## VMnSi (P-62m), (11-21) slab
ML-RPBE results
energy of nitrogen adsorption with the revised Perdew–Burke–Ernzerhof (RPBE) functional: -1.6 eV

## Ta3N5(001) covered by RuSe2(100)
ML-r2SCAN+rVV10 with HSE06 band edges results
valence band offset (RuSe2 relative to Ta3N5): -0.2 eV